* triclinic Al₉Sb₈N(112) [P1, #1]: ML-r2SCAN+rVV10 ionization potential 4.98 eV